Output of a DFT surrogate for possibly hypothetical materials (not calculations).

RuPSe (#14), As_Se / ML-r2SCAN with HSE06 band edges (remark: further charges may be stable) / (0/-1) defect level above the top of the valence band: 0.07 eV
Hf2Al2Ca2O9 (#60), Li_Ca / ML-r2SCAN with HSE06 band edges (remark: further charges may be stable) / (0/-1) defect level above the top of the valence band: 1.54 eV
In7AlP8 (F-43m), interstitial P / ML-r2SCAN+rVV10 with HSE06 band edges (remark: further charges may be stable) / (0/-1) defect level above the top of the valence band: 1.22 eV
AgZn2BO3Cl2 (#2), V_Cl / ML-DD-RSH-CAM (remark: further charges may be stable) / (0/-1) defect level above the top of the valence band: 5.29 eV
CdCu2SiTe4 (#121), N_Te / ML-HSE06 (remark: further charges may be stable) / (0/-1) defect level above the top of the valence band: 0.04 eV
YPS (#12), Al_Si / ML-HSE06 (remark: further charges may be stable) / (0/-1) defect level above the top of the valence band: 1.06 eV
AlGa3As4 (#215), Y_Ga / ML-HSE06 (remark: further charges may be stable) / (0/-1) defect level above the top of the valence band: 1.97 eV
ZnAg2SiTe4 (#121), Al_Zn / ML-r2SCAN+rVV10 with HSE06 band edges (remark: further charges may be stable) / (0/-1) defect level above the top of the valence band: 1.07 eV
Ag6W3O20Te4 (#15), Ge_Te / ML-HSE06 (remark: further charges may be stable) / (0/-1) defect level above the top of the valence band: 2.04 eV
zinc diarsenide (#14), C_As / ML-r2SCAN with HSE06 band edges (remark: further charges may be stable) / (0/-1) defect level above the top of the valence band: 0.04 eV
AlCdSiSnP4 (#14), V_Si / ML-HSE06 (remark: further charges may be stable) / (0/-1) defect level above the top of the valence band: 0.80 eV
AlMnGeO5 (#58), Mg_Al / ML-HSE06 (remark: further charges may be stable) / (0/-1) defect level above the top of the valence band: 0.83 eV
MgP2 (#96), Si_P / ML-r2SCAN with HSE06 band edges (remark: further charges may be stable) / (0/-1) defect level above the top of the valence band: 1.17 eV
CdBeTe2 (I-42d), Li on Be's site / ML-HSE06 (remark: further charges may be stable) / (0/-1) defect level above the top of the valence band: 0.08 eV
lutetium orthoniobate (#13), H_i / ML-DD-RSH-CAM (remark: further charges may be stable) / (0/-1) defect level above the top of the valence band: 5.06 eV
NiBa3Sb2O9 (#194), V_Sb / ML-HSE06 (remark: further charges may be stable) / (0/-1) defect level above the top of the valence band: 1.74 eV